Estimated by a model fitted to DFT

monoclinic ZrO2 in P21/c, K_Zr-Ta_Zr pair
functional: ML-estimated HSE06
binding energy for K_Zr(-3) + Ta_Zr(+1) → K_Zr–Ta_Zr(-2): 0.77 eV

HfO2 in Pca21, Re migration by the vacancy mechanism, polar orthorhombic, on Hf's site, paired with a vacancy of Hf, charge -1
functional: ML-predicted r2SCAN
migration barrier: 3.04 eV

hexagonal La2O3 in P-3m1, Re atom occupying a La site beside an Al atom occupying a La site
functional: estimated HSE06
remark: shallow levels aren't counted
thermodynamic 0/-1 level above the valence band: 4.47 eV

zinc-blende InP, interstitial Cl atom with charge +3
functional: estimated r2SCAN
hopping barrier for long-range diffusion: 1.55 eV